Neural-network predictions for possibly hypothetical materials (not simulated directly):

ML-r2SCAN+rVV10 run on Bi₆La₃YZr in No. 64 finished: unscreened plasma energy of free electrons = 2.28 eV
ML-r2SCAN run on Sc4Zn15Ga3FeCu in P-4m2 finished: unscreened plasma energy of free electrons = 3.55 eV
ML-r2SCAN+rVV10 run on AuBi₄Se₃ in No. 59 finished: unscreened plasma energy of free electrons = 3.82 eV
ML-r2SCAN run on AcGeORh in No. 129 finished: unscreened plasma energy of free electrons = 2.51 eV
ML-r2SCAN run on Ag₅Au₂Cu₄PtSn₃ in No. 63 finished: unscreened plasma energy of free electrons = 5.89 eV
ML-r2SCAN run on AlAs₃Mn₁₂ in No. 123 finished: unscreened plasma energy of free electrons = 3.02 eV
ML-r2SCAN run on AlAuMgZr in No. 38 finished: unscreened plasma energy of free electrons = 3.82 eV
ML-r2SCAN run on Au₂Ge₂La in No. 129 finished: unscreened plasma energy of free electrons = 4.39 eV
ML-r2SCAN run on Ho2Ni2SbP in P3m1 finished: unscreened plasma energy of free electrons = 2.80 eV
ML-r2SCAN run on SnYZn in No. 186 finished: unscreened plasma energy of free electrons = 2.83 eV
ML-r2SCAN run on AgCa₆In₅ in No. 65 finished: unscreened plasma energy of free electrons = 5.06 eV
ML-r2SCAN run on CaFeRu in P-3m1 finished: unscreened plasma energy of free electrons = 3.27 eV
ML-r2SCAN run on Bi₆Ni₇Sc₄ in No. 229 finished: unscreened plasma energy of free electrons = 2.58 eV
ML-r2SCAN run on Ag₄RbS₃ in No. 123 finished: unscreened plasma energy of free electrons = 2.19 eV
ML-r2SCAN+rVV10 run on As₄Ca₁₅P₂ in No. 2 finished: unscreened plasma energy of free electrons = 1.17 eV
ML-r2SCAN run on MgNi₂Si₂Sr in No. 164 finished: unscreened plasma energy of free electrons = 5.08 eV
ML-r2SCAN run on YAu2Ga3 in P6/mmm finished: unscreened plasma energy of free electrons = 5.51 eV
ML-r2SCAN run on Pd3RhSb in P21/m finished: unscreened plasma energy of free electrons = 3.75 eV
ML-r2SCAN run on Pd₅SbTl in No. 123 finished: unscreened plasma energy of free electrons = 3.58 eV
ML-r2SCAN run on MgNbPd2 in P4/mmm finished: unscreened plasma energy of free electrons = 5.41 eV
ML-r2SCAN run on Ge₂LaPd₄Zn in No. 166 finished: unscreened plasma energy of free electrons = 5.11 eV
ML-r2SCAN run on Mg₄Y₅Zr in No. 123 finished: unscreened plasma energy of free electrons = 2.72 eV
ML-r2SCAN run on Co₂GeIr₇Sc₃Zn₈ in No. 189 finished: unscreened plasma energy of free electrons = 2.96 eV
ML-r2SCAN run on Mg₄NiY in No. 6 finished: unscreened plasma energy of free electrons = 3.66 eV
ML-r2SCAN run on ordered BaAu₂In₀.₅Ga₁.₅ in No. 115 finished: unscreened plasma energy of free electrons = 4.37 eV
ML-r2SCAN+rVV10 run on Bi₃Cu₆La₆Sb₃Y in No. 4 finished: unscreened plasma energy of free electrons = 2.02 eV
ML-r2SCAN run on Au₂Ba₂Ga in No. 71 finished: unscreened plasma energy of free electrons = 3.57 eV
ML-r2SCAN run on GePtV in No. 189 finished: unscreened plasma energy of free electrons = 1.55 eV
ML-r2SCAN run on PtOAu3 in C2/c finished: unscreened plasma energy of free electrons = 4.21 eV
ML-r2SCAN run on Al₁₄Co₅Rh₅Sr₂ in No. 139 finished: unscreened plasma energy of free electrons = 2.79 eV
ML-r2SCAN run on Ga₃Li₈Mn₈Te₁₉ in No. 44 finished: unscreened plasma energy of free electrons = 1.15 eV
ML-r2SCAN run on Au₂LuZn₂ in No. 139 finished: unscreened plasma energy of free electrons = 6.67 eV